These calculated values have been blurred a little, so none is exact

1. α-Al2O3, Ga_Al-H_i pair: approximate HSE06 transition level for +1/-1 relative to the VBM 5.33 eV
2. beta-Ga2O3 (C2/m), one Zn atom in place of a host Ga atom with the S-on-O substitution as its nearest neighbour: approximate HSE06 pair binding energy at total charge +1 0.84 eV
3. monoclinic ZrO2, substitutional N on the O sublattice next to a vacancy on the O site: approximate HSE06 ε(+1/0) referenced to the valence band edge 3.69 eV
4. monoclinic HfO2, C_O-Ca_Hf pair: approximate HSE06 (remark: the host may rearrange around C_O–Ca_Hf(+1)) +2/+1 ionization level above the VBM 3.37 eV
5. silicon, Sb on Si's site next to interstitial C: approximate HSE06 binding energy (attraction positive) for Sb_Si(+1) + C_i(-1) + e⁻ → Sb_Si–C_i(-1) 0.81 eV
6. SiC, -1 state of diffusing Au interstitials, 4H: approximate r2SCAN migration barrier (within the (0 0 1) plane) 1.47 eV
7. c-BN, magnesium in place of one boron atom paired with magnesium substituting for boron: approximate HSE06 charge-conserving binding energy for Mg_B(0) + Mg_B(0) → Mg_B–Mg_B(0) 0.88 eV
8. wurtzite AlN (P63mc), Zr_Al-H_i complex: approximate HSE06 stabilization energy of the pair in Zr_Al(+1) + H_i(+1) → Zr_Al–H_i(+2) -0.87 eV
9. HfZrO4 (Pc), La_Zr-Y_Hf complex, an ordered alloy: approximate HSE06 (remark: the host may rearrange around La_Zr–Y_Hf(+2); the host may rearrange around La_Zr(+1); the host may rearrange around Y_Hf(+1)) binding energy (positive if they attract) (La_Zr(+1) + Y_Hf(+1) → La_Zr–Y_Hf(+2)) 1.35 eV
10. wurtzite GaN, complex of Mn at a Ga site and a Zn_Ga substitution: approximate HSE06 charge-conserving binding energy for Mn_Ga(-1) + Zn_Ga(-1) → Mn_Ga–Zn_Ga(-2) -0.34 eV